Properties predicted by machine learning for possibly hypothetical materials (not first-principles results).

Li₆MgZn₂Ge₃Se₁₂ (Amm2) / ML-DFT-r2SCAN / bulk modulus: 35.3 GPa
Co2MnGe (Fm-3m), (100) surface / ML-DFT-r2SCAN / surface energy: 2.36 J/m2
KBrCrF₆ (C2/c) / ML-r²SCAN+U / mean electron mass: 22.6 m_e
MgVSiO₄ (Pnma), silicon vacancy hopping, ion charge: 2, path: the easiest / ML-HSE06 on a learned potential's paths / migration barrier: 2.12 eV
CaLaAgTeSe2 (Cmcm), (010) surface, from the bulk band edges / ML-r²SCAN+rVV10 / ionization energy: 3.99 eV
BaMgAgGe₂ (barium magnesium silver germanide) (P-6m2) / ML-DFT-r2SCAN / plasma frequency: 3.83 eV
Na₂AgAsO₄ (Pmn2₁) / ML-DFT-HSE06 / predicted band gap: 3.17 eV
Li₂Nd₆Ge₃AuSe₁₇ (P2₁), temp. 300 K / ML-r²SCAN+rVV10 / isotopically pure lattice thermal conductivity: 0.75 W/(m K)
TiOs/AlGaSb₂ (001) interface / ML-DFT-r2SCAN / interface energy: 1.07 J/m²
Hf3Mn4Ge4 (Immm) / ML-r²SCAN, quasi-harmonic to first order / mean linear thermal expansion at 300 K by r2SCAN: 11.1 10⁻⁶/K
Ba₃Ga₂WO₉ (barium gallium tungsten oxide) (P-3m1) / ML-DFT-r2SCAN / mean electron mass: 1.73 m_e
La₂MgSc₂Ga₁₁Os₂Rh₈ (P3m1) / ML-DFT-r2SCAN / plasma frequency: 3.38 eV
La₂Th₂O₇ (lanthanum thorium oxide) (Fd-3m) / ML-r²SCAN+rVV10 / mean electron mass: 1.12 m_e
TlBiO₂ (thallium bismuth oxide) (C2/c), bismuth monovacancy (V_Bi), at the defect's most favorable μ limit / ML-r²SCAN with HSE06 band edges (remark: further charges may be stable) / formation energy with Fermi level in mid gap: 2.21 eV
Co₄SiIrO₈ (C2) / ML-r²SCAN+U and HSE06 / electronic permittivity: 4.44
CaCoO(BO₃) (Pnma) / ML-r²SCAN+U and HSE06 / static permittivity: 9.0